Estimated by a model fitted to DFT

According to ML-estimated r²SCAN+rVV10, monoclinic CuAl (001) deposited on cubic NdPdBi (110) (remark: this method failed a lab check: work of separation) has a work of separation of 2.05 J/m2.
According to ML-estimated r²SCAN+rVV10, hexagonal TiSe (10-10) deposited on orthorhombic Y3Ge5 (010) has a work of separation of 1.17 J/m2.
According to ML-estimated r²SCAN+rVV10, tetragonal TaNi2 (001) deposited on hexagonal NbN (10-10) has a work of separation of 3.05 J/m2.
At the ML-estimated r²SCAN+rVV10 level, Fm-3m Co2FeAl(111) on P4/mmm Ca3BN3(110) (remark: this method failed a lab check: work of separation) shows a work of separation of 2.34 J/m2.